compound	space group	functional	phonon free energy Fph(298 K) [meV per atom]
Ca(NH3)2(TiH4)2	Pbcn	ML-r2SCAN+rVV10	183
Ta4Nb3Rh	#123	ML-r2SCAN	-31
Si3Ag6Te9As3Se2	#156	ML-r2SCAN+rVV10	-54
Zr2Mn7P3	#39	ML-r2SCAN	3
V3Se4	C2/m	ML-r2SCAN	-13
MgBeP4	P2	ML-r2SCAN	32
Ca3YInN4	#62	ML-r2SCAN	22
ZrMn	#227	ML-r2SCAN	-23
Er(OH)2Br	P21/m	ML-r2SCAN+rVV10	106
LaZr2ZnP3S2O12	#156	ML-r2SCAN	50
Ba2Ta2O7	#12	ML-r2SCAN	15
C11H16ClNO2	#2	ML-r2SCAN	191
NiCoVO5	#15	ML-r2SCAN	50
Mg2TiVF10	#2	ML-r2SCAN+U	28
Hf2GeC	P63/mmc	ML-r2SCAN	2
MgBe2N2	Pnnm	ML-r2SCAN	96